Estimated by a model fitted to DFT

the IrO₂(110) [P4₂/mnm]/TaNi₃(001) [Pmmn] interface was studied in ML-r2SCAN+rVV10, where its work of separation W_sep equals 3.08 J/m². the ScB₁₂(110) [Fm3̄m]/Ta₆S(001) [C2/c] interface was studied in ML-r2SCAN+rVV10, where its work of separation W_sep equals 5.03 J/m².